We used a machine-learned model to estimate what the named method would give for every value below; these are not calculations or measurements. Some random noise has been added.

Our surrogate r2SCAN estimate of the relaxed separation work for Sn(100) bonded to wurtzite-type GaN(10-10) with 6.1e14 B atoms per square centimetre in between (remark: not checked against measurements) is 1.2 J/m².
In this work, the interfacial work of separation (both surfaces relaxed, impurity retained by the one that binds it more strongly) for a film of La(111) on Hf-ended aluminium diboride-type HfB2(0001) with 1.0e15 S atoms per square centimetre at the interface (remark: not checked against measurements) at the surrogate r2SCAN level is about 1.8 J/m2.
For Pt(001) on X1 oxyorthosilicate-type La2SiO5(100) with 12.4 F atoms per square nanometre trapped beneath the film (remark: this method failed a lab check: a work of adhesion's change between two substrates), we find the surrogate r2SCAN+rVV10 relaxed film-substrate work of separation to be 1.6 J/m².
Applied to the Ga(010)/NaF(001) (rock salt structure) interface after the addition of F at 0.33 monolayer coverage (remark: not checked against measurements), surrogate r2SCAN gives the relaxed adhesion energy (work per area to split the interface, minimized over which surface keeps the impurity) as 0.33 J/m².
When TiN(001) in contact with MnP-type NiGe(210) across an interface containing 1.0e15 Cl atoms per square centimetre (remark: not checked against measurements) is treated with surrogate r2SCAN, the interfacial work of separation (both surfaces relaxed, impurity retained by the one that binds it more strongly) is 0.51 J/m2.
Modelling an interface holding Cl at 1.29 monolayer coverage between Pb(111) and Zr-ended Zr2SnC(0001) (211 MAX structure) (remark: this method has passed no lab check, and failed one on pairs that react) with surrogate r2SCAN+rVV10, one finds that the work of adhesion (energy per area to part the interface into relaxed surfaces, leaving the impurity where the energy is lower) is 1.3 J/m².
The separation energy per unit area (after relaxation, impurity kept on the side that minimizes the energy) for In(101) deposited over 8.8e14 B atoms per square centimetre on ScPO4(100) (zircon structure) (remark: this method failed a lab check: a work of adhesion's change between two substrates), according to surrogate r2SCAN+rVV10, is about 0.43 J/m2.
For Pd(001) in contact with ZrO2(-111) (baddeleyite structure) across an interface containing 9.0 atoms/nm² of F (remark: not checked against measurements), surrogate r2SCAN gives the interfacial work of separation as 1.0 J/m2.
Entry for In(101) deposited over B at a coverage of 0.57 ML on Al-ended AlB2(0001) (aluminium diboride structure) (remark: not checked against measurements): surrogate r2SCAN relaxed interfacial work of separation = 0.68 J/m2.
When Cr(110) deposited over 11.2 B atoms per square nanometre on rock salt-type NaF(001) (remark: not checked against measurements) is treated with surrogate r2SCAN, the relaxed interfacial work of separation is 0.32 J/m².
[surrogate r2SCAN+rVV10] The work of adhesion (energy per area to part the interface into relaxed surfaces, leaving the impurity where the energy is lower) for AgMg(110)/fluorite-type CoSi2(111) with 1 ML of O between film and substrate (remark: this method has passed no lab check, and failed one on pairs that react) is 3.9 J/m2.
For the separation energy per unit area (after relaxation, impurity kept on the side that minimizes the energy) of In(101)/ZrO2(001) (tetragonal zirconia structure) with B impurities at 4.8e14 cm⁻² between film and substrate (remark: this method failed a lab check: a work of adhesion's change between two substrates), surrogate r2SCAN+rVV10 yields 0.5 J/m2.
Note that the surrogate r2SCAN relaxed separation work (lower of the values for leaving the impurity on the film or on the substrate) for an overlayer of CoAl(110) on Ta-ended TaN(10-11) (tungsten carbide structure) with 12.2 atoms/nm² of C at the buried interface (remark: not checked against measurements) is 3.16 J/m2.
The relaxed work of separation that surrogate r2SCAN assigns to the Ta(110)-on-HfO2(-111) (baddeleyite structure) interface carrying a sheet density of 4.6e14 F atoms per cm² (remark: not checked against measurements) is about 1.19 J/m2.
Here the relaxed separation work (lower of the values for leaving the impurity on the film or on the substrate) for the interface between Ni(001) and TiN(001) (rock salt structure) containing 3.7e14 atoms/cm² of N (remark: not checked against measurements) is given by surrogate r2SCAN as 1.48 J/m².
Next is W(110) on C-ended W2C(110) (ζ-Fe2N structure) with S at a coverage of 1 ML where the two meet (remark: this method has passed no lab check, and failed one on pairs that react), where surrogate r2SCAN+rVV10 puts the separation energy per unit area (after relaxation, impurity kept on the side that minimizes the energy) at 1.32 J/m2.
